Estimates only: a machine-learned model predicted what each named method would give, and no value below is a calculation or measurement. Some random noise has been added.

We consider substitutional Se on the Si site adjacent to substitutional Ca on the Si site in silicon, for which the ML-estimated HSE06 pair binding energy (energy of the isolated neutral defects minus that of the neutral pair) is 3.2 eV.
The ML-estimated HSE06 number for the complex binding energy (sum of the two neutral formation energies minus that of the neutral pair) of Ga occupying one Ge site next to the B interstitial in Ge (Fd-3m) is about 0.8 eV.
For germanium with the Nb_i defect sitting right next to an interstitial Co atom, the pair dissociation energy (energy needed to split the neutral pair into isolated neutral defects) expected from ML-estimated HSE06 is about 1.2 eV.
Our ML-estimated HSE06 estimate of the incremental interstitial binding energy for the defect in germanium made by adding an extra Fe atom between lattice sites to a vacant site bordered by two Sb in substitutional positions (remark: all defects neutral) is about 2.90 eV.
Applied to a single Al atom replacing Si adjacent to Ni occupying one Ge site in SiGe, ordered as zinc blende (the real alloy is random) (remark: all defects neutral), ML-estimated HSE06 gives the defect-defect binding energy as about 0.0 eV.
Q: What is the ML-estimated HSE06 binding energy (drop in energy from two distant neutral defects to one neutral pair) for the 1NN complex of interstitial vanadium with a single N interstitial in Ge? A: 2.4 eV.
Modelling F at a site normally held by Si in the first coordination shell of Sc at an interstitial site in SiGe with ML-estimated HSE06, one finds that the neutral-pair binding energy (positive when the pair is more stable than its separate neutral parts) is 3.1 eV.
The table lists the ML-estimated HSE06 binding energy (energy released when two neutral defects form a neutral pair) for a pair of adjacent defects in SiGe (F-43m) comprising the C interstitial and one F atom in an interstitial position as 1.1 eV.
With exchange and correlation described by ML-estimated HSE06, the stepwise interstitial binding energy for one N atom in an interstitial position bound to a single As2V defect in Si (Fd-3m) (remark: all defects neutral) is 2.97 eV.
For substitutional Hf on the Si site immediately neighbouring Li occupying one Si site in Si, we find the ML-estimated HSE06 neutral complex binding energy to be 2.9 eV.
Question: For interstitial Li attached to a vacant site bordered by four Bi in substitutional positions in Ge (Fd-3m), what is the trapping energy (energy released when the neutral cluster binds one more neutral interstitial) in ML-estimated HSE06? Answer: 0.8 eV.
In this work, the complex binding energy (sum of the two neutral formation energies minus that of the neutral pair) for F at an interstitial site immediately neighbouring an extra W atom between lattice sites in SiGe, ordered as zinc blende (the real alloy is random) at the ML-estimated HSE06 level is about 0.8 eV.
Next is the Nb-on-Ge substitution directly beside an interstitial Cr atom in Ge (remark: all defects neutral), where ML-estimated HSE06 puts the pairwise binding energy at 1.47 eV.
Within ML-estimated HSE06, the neutral-state binding energy for the Cu_i defect as a nearest neighbour of H on a host lattice site in Si comes to 2.59 eV.
Our ML-estimated HSE06 estimate of the total binding energy for a complex of one vacancy and two Se and two Be on adjoining lattice sites in Ge (remark: all defects neutral) is 6.2 eV.
The incremental binding energy (separate cluster and interstitial minus the combined complex, all neutral) obtained with ML-estimated HSE06 for germanium containing the Pd interstitial attached to a complex of one vacancy and one Ga on adjoining lattice sites is 2.71 eV.
